Neural-network predictions for possibly hypothetical materials (not simulated directly):

[ML-r²SCAN] Na3P11 [No. 60]: effective mass of holes = 2.6 mₑ
[ML-r²SCAN] SnGaZn2La4 [No. 166]: shear elastic modulus = 25 GPa
[ML-r2SCAN+D3] amorphous Pt15Ge38Se47 (remark: a learned potential made the glass): formation energy per atom (ΔE_f) = -0.3 eV per atom
[ML-r2SCAN+rVV10 with HSE06 band edges] orthorhombic IrGe(001) deposited on cubic SrO(100) (remark: this method failed a lab check): n-type Schottky barrier height = 1.6 eV
[ML-r²SCAN] PtPd5Y4 [No. 12]: heat of formation = -1.0 eV per atom
[ML-r²SCAN] Au6Sr2Ge3 [No. 167], (11-20) slab: work function = 3.9 eV
[ML-r²SCAN] SnZnNi4 [No. 12]: shear elastic modulus = 55 GPa
[ML-r2SCAN+rVV10] MgSr2O2Cl2 [No. 139]: effective mass of holes = 1.4 mₑ
[ML-r2SCAN+rVV10 with HSE06 band edges] ML MoSSe (S side down) on a TiSe2 electrode (remark: this method failed a lab check): n-type Schottky barrier height = 1.0 eV
[ML-r²SCAN] Pt2TbSi2 [No. 129], neutral Va(Tb), Tb-rich regime: defect formation energy = 4.5 eV
[ML-r²SCAN] amorphous (SiO2)0.45(MgO)0.33(SrO)0.22 (remark: a learned potential made the glass): predicted gap with tail states = 4.3 eV
[ML-r²SCAN] MoGa3Ir4La2 [No. 115]: predicted electronic band gap = 0.0 eV
[ML-r2SCAN+rVV10] hexagonal C(0001)/orthorhombic GeSe(100) interface (remark: this method failed a lab check): work of separation = 0.3 J/m2
[ML-r2SCAN+rVV10] CaSb2 [C2/m]: shear elastic modulus = 19 GPa
[ML-r2SCAN+rVV10 with HSE06 band edges] ML BiOBr on a Cu3Au(111) electrode (remark: this method failed a lab check): n-type Schottky barrier height = -0.3 eV
[ML-r2SCAN+rVV10] amorphous (SiO2)0.659(ZrO2)0.259(Al2O3)0.081 (remark: a learned potential made the glass): density ρ = 3.0 g cm⁻³